Surrogate-model predictions

## SiC (space group P63mc), interstitial tungsten diffusion, 4H, charge +2
estimated r2SCAN results
migration energy: 2.7 eV